Surrogate-model predictions

film of cubic HfN(100) on cubic HfC(100) by ML-r2SCAN+rVV10 -> work of separation 4.45 J/m²
film of tetragonal AlInP2(100) [zincblende (110)] on cubic BP(110) by ML-r2SCAN+rVV10 -> work of separation 1.86 J/m²
film of rhombohedral RbSmO2(0001) on rhombohedral InSe(0001) by ML-r2SCAN+rVV10 -> work of separation 0.31 J/m²
film of cubic VIr3(111) on trigonal MgO2H2(0001) by ML-r2SCAN+rVV10 (remark: this method failed a lab check: work of separation) -> work of separation 0.55 J/m²